Estimates, from a fitted model

# ML-estimated bandgap [electron-volts]; ML-estimated Young's modulus [GPa]; ML-estimated polycrystalline shear modulus [GPa]; ML-estimated enthalpy of formation from the elements [eV per atom]
Rb0.12Cs0.88PbI3 = 1.8 16.4 6.4 -1.1
La2Mg0.5Ni0.5O4 = 3.3 178 70 -3.3
Zr0.98P0.02S5 = 1.6 31.3 13 -0.9
K4Fe6B8C3O29 = 2.6 84 33 -2.1
Fe2PbO4 (P1, #1) = 2.1 76 29 -1.5
Cs2C3Br6Cl4 = 3.7 10.1 3.9 -0.70
Zn0.9Cd0.1S (P63mc, #186) = 3.4 82 30 -1.0
ClI3Pb3S = 2.2 25.5 10 -0.70
Ba3Se4O11 = 4.7 51 20 -2.0
Ba2PrTlTe5 = 1.0 40.4 16 -1.4
Na2Al2Bi2Te3Cl8 = 1.9 22.2 9 -1.3
La2MnFe0.52Ni0.48O6 = 1.3 172 68 -2.9
HoTeS = 1.1 73 29 -1.7
Cu2ZnSn0.2Ge0.8S4 = 2.0 88 33 -0.58
PrCd4Tm3O10 = 3.5 136 52 -2.7
GaSb0.96Bi0.04 = 0.57 78 33 -0.21